# Estimates from a network trained on simulations for possibly hypothetical materials

crystal	symmetry	method	me* [mₑ]
Li8TiP4	P42mc	ML-r2SCAN	1.30